Machine-learning estimates, not calculations

Calculations on N on O's site next to Ni on Hf's site in monoclinic HfO2 (P21/c) with ML-predicted HSE06 (remark: shallow levels aren't counted) yield a thermodynamic charge transition level (0/-1) from the valence band of 2.57 eV.

With surrogate HSE06, we obtain for substitutional lithium on the aluminum sublattice beside germanium substituting for aluminum in alpha-Al2O3 (R-3c) (remark: shallow levels aren't counted) a 0/-1 charge-state transition energy above the VBM of 1.07 eV.